Estimates, from a fitted model

compound | ML-estimated thermal conductivity [W/(m K)]
Cs4Sb2I7Br3: 0.264
ScAgS2: 1.37
In4SnO7: 3.94
Al0.67Zn0.33N: 19.0
Cu0.55Ag0.4InTe1.94Ge0.06: 1.49
BaNd2Mg2Ni2Ge3: 5.3
DyW3O6: 4.78
Yb0.0194Sm0.0006MgSiN2O0.03: 18.8
NiSi1.503B0.167: 31.9
Ni0.99Co0.01S2: 6.2
Cs3SbTe3: 0.489
Cd0.94Be0.06Se: 3.43
GaO2: 13.9
BeAl1.98Rh0.02O4: 28.8
Zn0.7Cd0.3Se: 3.53
NiGaTe2 (I-42d, No. 122): 4.09
Zr0.72Y0.28O1.926: 2.68
ZnRh2Se4 (Fd-3m): 3.77
RuP2.95As0.05: 15.8
Y0.5Tb1.5B5: 28.7
PRhSb (F-43m, No. 216): 14.2
TiBiSCl2: 0.92
MgGeAs2: 8.4
K2Rb3ReF9: 0.89
Bi4GeSe7: 0.77
Cs5Ag3Sn2I12: 0.250
EuFe2Al1.9Cl0.1: 6.3
PrCuSeO: 2.18
TePPt: 6.8
SiTe3Ti: 1.47
EuSi2HO6: 4.41
Bi2RhZr6: 10.6